| Compound | Symmetry | Theory | Result |
|---|---|---|---|
| V4RhSnC2 | P-6m2 | ML-r²SCAN | unscreened plasma frequency 3.3 eV |
| Au<sub>2</sub>GaLa<sub>2</sub> | C2/m | ML-r²SCAN | unscreened plasma frequency 2.6 eV |
| Pt<sub>2</sub>Rh<sub>5</sub>Sc<sub>2</sub> | P-1 | ML-r²SCAN | unscreened plasma frequency 3.3 eV |
| YScW2C3 | Cm | ML-r²SCAN | unscreened plasma frequency 2.9 eV |
| MnRhCoPt | P4mm | ML-r²SCAN | unscreened plasma frequency 4.9 eV |
| BaNiO3-type TiBaSe<sub>3</sub> | - | ML-r2SCAN+rVV10, from the Fermi surface | ⟨ω<sub>p</sub>⟩ 1.2 eV |
| Ni<sub>2</sub>SnTi<sub>4</sub>Zn | P-6m2 | ML-r²SCAN | unscreened plasma frequency 2.4 eV |
| AuPt<sub>3</sub>Sr<sub>4</sub> | Pmm2 | ML-r²SCAN | unscreened plasma frequency 3.3 eV |
| InCuAu4Al2 | R-3m | ML-r²SCAN | unscreened plasma frequency 7.5 eV |
| In<sub>2</sub>Pd<sub>3</sub>Cu | Cmmm | ML-r²SCAN | unscreened plasma frequency 6.6 eV |
| Ba<sub>3</sub>Ca<sub>2</sub>ZnGePt<sub>10</sub> | Cm | ML-r²SCAN | unscreened plasma frequency 2.6 eV |
| Pd<sub>20</sub>Ge<sub>7</sub> | R-3 | ML-r²SCAN | unscreened plasma frequency 2.8 eV |
| PdZr4Co5 | P4/mmm | ML-r²SCAN | unscreened plasma frequency 3.3 eV |
| Bi<sub>3</sub>In<sub>3</sub>Mg<sub>6</sub>As | C2/m | ML-r2SCAN+rVV10 | unscreened plasma frequency 3.7 eV |
| CoCr<sub>2</sub>Li | F-43m | ML-r²SCAN | unscreened plasma frequency 2.5 eV |
| Bi<sub>6</sub>Th<sub>4</sub>Hf<sub>8</sub>C<sub>15</sub> | C2/m | ML-r2SCAN, from the Fermi surface | ⟨ω<sub>p</sub>⟩ 3.2 eV |